- K₃La₂AcS₆ (C2/m): ML-r2SCAN+rVV10 hole mass 2.05 m_e
- CsSc₅S₈ (C2/m): ML-DFT-r2SCAN hole mass 0.93 m_e
- La4Sm8Ti6Re3O36 (R-3): ML-r2SCAN+U hole mass 6.1 m_e
- Ca5Te4Se (Immm): ML-HSE06 with spin-orbit coupling where it matters, averaged at 300 K mean hole mass in HSE06 0.51 mₑ
- ordered MgTe₀.₂S₀.₈ (I4/mmm): ML-r2SCAN, averaged at 300 K, over all directions mean hole mass 0.79 mₑ
- KSrBrF₂ (P2₁/m): ML-r2SCAN+rVV10 hole mass 4.9 m_e
- Ru₂CrO₆ (C2/c): ML-r2SCAN+U hole mass 2.30 m_e
- Zr₃Ti₃FeSbO₁₆ (P31m): ML-r2SCAN+U hole mass 4.9 m_e